Estimates, from a fitted model

For each compound: ML-estimated Debye temperature [K]; ML-estimated melting temperature [K]; ML-estimated energy of formation [eV/atom]; ML-estimated volume per atom [Å³ per atom]
TiAlPd2, 256 1727 -0.70 14.91
Cu1 Dy1 Pd1, 220 1282 -0.61 18.28
Dy3 O4 Sb4, 245 1664 -2.30 20.2
Ca1 Ge1 N2, 515 1812 -0.84 13.22
Mo2.82W0.18Re2Si3 (I4/mcm), 384 2265 -0.36 14.01
Ge0.29PdPb1.71, 157 755 -0.26 22.2
Mn1 Rh16 Ru4 Si1, 419 1887 -0.13 13.70
Se13 Sr1, 158 569 -0.23 28.2
Mo4.2Re0.8Si3, 456 2310 -0.38 14.07
TiPdSb (F-43m), 259 1534 -0.63 18.72
GeMo2O8, 370 1063 -1.89 13.98
As12 Os4 Sc1, 363 1614 -0.37 17.73
NbIn, 299 1719 -0.10 19.69
Co4Ge19S4, 362 916 -0.18 17.41
AuPbYb, 159 1208 -0.68 25.3
O1 P3 Ti1 V1, 532 1455 -1.27 13.66